Surrogate-model predictions

crystal & theory & remark & result \\
\hline
cubic ScAl$_3$(100) covered by hexagonal Zr$_5$Si$_3$(10$\bar{1}$0) & surrogate r2SCAN+rVV10 & - & separation work 3.15 J m⁻² \\
cubic V(110) covered by cubic Ti$_3$InN(100) & surrogate r2SCAN+rVV10 & - & separation work 4.49 J m⁻² \\
cubic SrPd$_2$(111) covered by cubic LaRu$_2$(111) & surrogate r2SCAN+rVV10 & - & separation work 2.71 J m⁻² \\
Nb$_2$O$_5$(111) (B-type pentoxide structure) with a Sb(0001) overlayer & surrogate r2SCAN+rVV10 & this method failed a lab check: a work of adhesion's change between two substrates & ideal work of separation (W$_{sep}$) 0.31 J m⁻² \\
cubic Ni(111) covered by tetragonal V$_8$N(100) & surrogate r2SCAN+rVV10 & - & separation work 5.43 J m⁻² \\
cubic CdF$_2$(111) covered by hexagonal Pt$_2$Si$_3$(0001) & surrogate r2SCAN+rVV10 & this method failed a lab check: work of separation & separation work 1.12 J m⁻² \\
P63/mcm Zr5Si3(10-10) on Fm-3m Al(110) & surrogate r2SCAN+rVV10 & - & separation work 3.3 J m⁻² \\
TaC(110) (rock salt structure) with a Ga(010) overlayer & surrogate r2SCAN+rVV10 & this method has passed no lab check, and failed one on pairs that react & ideal work of separation (W$_{sep}$) 3.02 J m⁻² \\
tetragonal Sn(101) covered by hexagonal Mg(10$\bar{1}$0) & surrogate r2SCAN+rVV10 & - & separation work 1.33 J m⁻² \\
Ru(0001) on C-ended Ti3AlC(001) (antiperovskite structure) & surrogate r2SCAN+rVV10 & this method has passed no lab check, and failed one on pairs that react & ideal work of separation (W$_{sep}$) 4.51 J m⁻² \\
cubic Al(100) covered by cubic LaZn(100) & surrogate r2SCAN+rVV10 & - & separation work 2.42 J m⁻² \\
orthorhombic Sr$_2$Si(001) covered by cubic GaAs(100) & surrogate r2SCAN+rVV10 & - & separation work 1.46 J m⁻² \\
cubic ZnGa$_2$O$_4$(110) covered by rhombohedral NaYS$_2$(10$\bar{1}$4) & surrogate r2SCAN+rVV10 & - & separation work 1.17 J m⁻² \\
orthorhombic SrRuO$_3$(010) covered by cubic YP(100) & surrogate r2SCAN+rVV10 & - & separation work 3.3 J m⁻² \\
cubic LiCl(100) covered by hexagonal Ti(10$\bar{1}$0) & surrogate r2SCAN+rVV10 & this method failed a lab check: work of separation & separation work 0.78 J m⁻² \\
tetragonal CuAu(110) covered by tetragonal FePd(101) & surrogate r2SCAN+rVV10 & - & separation work 3.03 J m⁻² \\
orthorhombic CaPtO$_3$(010) covered by rhombohedral KSmS$_2$(0001) & surrogate r2SCAN+rVV10 & - & separation work 1.62 J m⁻² \\
Fm-3m Rh2P(110) on I-42d CuGaS2(101) & surrogate r2SCAN+rVV10 & this method failed a lab check: work of separation & separation work 1.22 J m⁻² \\
P-6m2 NbN(10-11) on Pnma NiSi(001) & surrogate r2SCAN+rVV10 & - & separation work 3.59 J m⁻² \\
orthorhombic FeSi$_2$(010) covered by rhombohedral InF$_3$(10$\bar{1}$4) & surrogate r2SCAN+rVV10 & - & separation work 1.48 J m⁻² \\
Im-3m V(110) on C2/m Sc2Si2O7(110) & surrogate r2SCAN+rVV10 & this method failed a lab check: work of separation & separation work 1.73 J m⁻² \\
monoclinic NdNbO$_4$(010) covered by cubic Mo(110) & surrogate r2SCAN+rVV10 & this method failed a lab check: work of separation & separation work 1.65 J m⁻² \\
cubic KMgH$_3$(110) covered by orthorhombic Pd$_3$S(110) & surrogate r2SCAN+rVV10 & this method failed a lab check: work of separation & separation work 1.97 J m⁻² \\
tetragonal Nb$_3$Si(100) covered by hexagonal NbB$_2$(11$\bar{2}$0) & surrogate r2SCAN+rVV10 & - & separation work 4.55 J m⁻² \\